Machine-learning estimates, not calculations

With estimated HSE06, we obtain for a niobium atom occupying a silicon lattice site adjacent to a lithium interstitial in α-quartz silicon dioxide (space group P3₂21, trigonal) (remark: shallow levels aren't counted) a transition level above valence band (+1/0) of 4.59 eV.